Q: What does ML-RPBE give for the (010) face of SrCdCu2Te3Se (Cm, no. 8)?
A: The H adsorption energy (RPBE) is 0.32 eV.

Q: What does ML-RPBE give for the (20-1) face of cobalt phosphide Co3P4 (C2/m, no. 12)?
A: The RPBE adsorption energy of OH is -0.05 eV.

Task: estimate the ML-r²SCAN result for the (10-10) surface of TiPb (P63/mmc).
Answer: r²SCAN adsorption energy of S -2.78 eV

Task: estimate the ML-RPBE result for the (0001) surface of GaFe8Sn6Ge3 (P-3m1).
Answer: O adsorption energy (RPBE) 0.47 eV

Q: What does ML-RPBE give for the (110) face of Ti2Pt intermetallic (I4/mcm, no. 140)?
A: The O adsorption energy (RPBE) is -2.81 eV.

Q: What does ML-RPBE give for the (111) face of thallium antimonide Tl12Sb (Im-3, no. 204)?
A: The O adsorption energy (RPBE) is 0.97 eV.

Task: estimate the ML-RPBE result for the (100) face of Ir8Si2Sb (C2/m, no. 12).
Answer: N adsorption energy (RPBE) 0.20 eV

Task: estimate the ML-r²SCAN result for the (101) face of titanium cobalt arsenide Ti10CoAs5 (I422, no. 97).
Answer: r²SCAN adsorption energy of O -3.38 eV

Task: estimate the ML-RPBE result for the (10-10) surface of LiSiB (P63mc).
Answer: RPBE adsorption energy of OOH 2.52 eV

Task: estimate the ML model of the study of adsorption in HSE06+D4 (starting from r2SCAN's structures) result for the (010) face of strontium copper silicide SrCu4Si (Cmmm, no. 65).
Answer: CH3 adsorption energy (HSE06+D4) 0.34 eV

Q: What does ML-RPBE give for the (101) face of lanthanum zirconium germanide LaZr2Ge (Pnma, no. 62)?
A: The C adsorption energy (RPBE) is 0.88 eV.

Task: estimate the ML-RPBE result for the (110) surface of Cr3B (Pnma).
Answer: RPBE adsorption energy of CO -2.10 eV

Q: What does an ML model of the study of adsorption in HSE06+D4 (starting from r2SCAN's structures) give for the (110) face of gadolinium rhodium oxide Gd3RhO6 (Cmc21, no. 36)?
A: The adsorption energy ΔE_S calculated with HSE06+D4 is -0.47 eV.

Task: estimate the ML model of the study of adsorption in HSE06 (starting from r2SCAN's structures) result for the (100) face of barium lanthanum zirconium nitride BaLa7Zr23N31 (Pm-3m, no. 221).
Answer: DFT-HSE06 adsorption energy of atomic sulfur -2.19 eV

Q: What does ML-RPBE give for the (001) face of strontium iron iridium oxide Sr2FeIrO6 (P-1, no. 2)?
A: The O adsorption energy (RPBE) is 1.53 eV.

Q: What does ML-RPBE give for the (01-15) face of Pt3Mn2 intermetallic (R-3m, no. 166)?
A: The H adsorption energy (RPBE) is -0.39 eV.

Task: estimate the ML model of the study of adsorption in HSE06+D4 (starting from r2SCAN's structures) result for the (22-43) surface of MoAs2 (P6222).
Answer: adsorption energy ΔE_F calculated with HSE06+D4 -0.68 eV

Task: estimate the ML-r²SCAN result for the (110) face of yttrium palladium copper germanide YPdCuGe2 (I-4m2, no. 119).
Answer: r²SCAN adsorption energy of H -0.20 eV

Task: estimate the ML-RPBE result for the (001) face of C13H15NO5S (P-1, no. 2).
Answer: N adsorption energy (RPBE) 2.35 eV

Task: estimate the ML model of the study of adsorption in HSE06+D4 (starting from r2SCAN+rVV10's structures) result for the (10-17) surface of ErGa6SbPd6 (R-3m).
Answer: adsorption energy ΔE_S calculated with HSE06+D4 -1.63 eV

Q: What does ML-r²SCAN give for the (110) face of ordered Hf0.5Ti1.5P (I4mm, no. 107)?
A: The E_ads of OH (r2SCAN) is -2.77 eV.

Q: What does an ML model of the study of adsorption in HSE06 (starting from r2SCAN's structures) give for the (10-10) face of SmTaCo intermetallic (P-62m, no. 189)?
A: The E_ads of OH (HSE06) is -2.24 eV.

Task: estimate the ML model of the study of adsorption in HSE06 (starting from r2SCAN's structures) result for the (001) surface of AlMo3N5 (P21).
Answer: E_ads of CO (HSE06) -1.46 eV

Task: estimate the ML model of the study of adsorption in HSE06 (starting from r2SCAN+rVV10's structures) result for the (0001) face of W3ZrLiSi8N16 (R3m, no. 160).
Answer: DFT-HSE06 adsorption energy of atomic oxygen 2.91 eV